Within ML-DFT (r2SCAN), the yttrium arsenide(10-10) surface in No. 194 is found to have a hydrogen adsorption energy calculated with the r²SCAN functional of 0.1 eV.